Surrogate-model predictions for real and hypothetical materials.

BaPrSn$_{2}$S$_{6}$ (space group Pmc2$_{1}$, #26) was studied in ML-r2SCAN shifted to the HSE06 gap, where its zero-frequency electronic refractive index equals 2.72.